Estimates for ideal, clean interfaces

[surrogate r2SCAN+rVV10] NiAl(111) on top of GeS(001) (remark: this method failed a lab check: work of separation): work of separation = 1.67 J/m²
[surrogate r2SCAN+rVV10] I41/amd ScPO4(110) on Pa-3 ZnSe2(100): work of separation = 0.26 J/m²
[surrogate r2SCAN+rVV10] SrPd5(10-10) on top of CoAsS(010) (remark: this method failed a lab check: work of separation): work of separation = 1.91 J/m²
[surrogate r2SCAN+rVV10] PtGe2(010) on top of Pt(111): work of separation = 3.32 J/m²